Machine-learning estimates, not calculations

According to ML-predicted r2SCAN+rVV10, NbP(103)/Ac₂O₃(011̄1) (remark: this method failed a lab check: work of separation) has a W_sep of 1.24 J m-2.
At the ML-predicted r2SCAN+rVV10 level, Tc(0001)/TaGe₂(0001) shows a W_sep of 4.2 J m-2.
At the ML-predicted r2SCAN+rVV10 level, Mn₂Au(001)/YSe(100) shows a W_sep of 1.58 J m-2.
According to ML-predicted r2SCAN+rVV10, Li(110) on WSi2(101) (molybdenum disilicide structure) (remark: this method has passed no lab check, and failed one on pairs that react) has a W_sep of 2.28 J m-2.
At the ML-predicted r2SCAN+rVV10 level, Bi₂Ir₂O₇(100)/Ni₂Si(100) shows a W_sep of 2.26 J m-2.
At the ML-predicted r2SCAN+rVV10 level, Ru(101̄0)/Ta(100) shows a W_sep of 5.43 J m-2.
According to ML-predicted r2SCAN+rVV10, I41md TaP(101) on Fm-3m Na2O(111) (remark: this method failed a lab check: work of separation) has a W_sep of 0.46 J m-2.
At the ML-predicted r2SCAN+rVV10 level, Rh₂P(111)/TiSb₂(101) shows a W_sep of 2.26 J m-2.
According to ML-predicted r2SCAN+rVV10, Ir(001) on MoN(0001) (δ-MoN structure) (remark: this method has passed no lab check, and failed one on pairs that react) has a W_sep of 3.97 J m-2.
According to ML-predicted r2SCAN+rVV10, LaB₆(111)/NiB(010) has a W_sep of 2.06 J m-2.
According to ML-predicted r2SCAN+rVV10, the W-terminated W₂B(001) (CuAl2 type)/Ta(110) interface (remark: this method has passed no lab check, and failed one on pairs that react) has a W_sep of 6.11 J m-2.
At the ML-predicted r2SCAN+rVV10 level, HfTe₅(010)/BiSe₂(101̄) (remark: this method failed a lab check: work of separation) shows a W_sep of 0.31 J m-2.
According to ML-predicted r2SCAN+rVV10, P63/mcm Sc5Si3(0001) on F-43m ZnSe(111)B (remark: this method failed a lab check: work of separation) has a W_sep of 2.04 J m-2.
According to ML-predicted r2SCAN+rVV10, Ag(110)/Ca₂Sn(001) (remark: this method failed a lab check: work of separation) has a W_sep of 1.52 J m-2.
At the ML-predicted r2SCAN+rVV10 level, tetragonal BaTiO₃(110)/BeO(101̄0) shows a W_sep of 1.43 J m-2.
At the ML-predicted r2SCAN+rVV10 level, Ag₂BaSnS₄(010)/La₃TaO₇(110) shows a W_sep of 0.94 J m-2.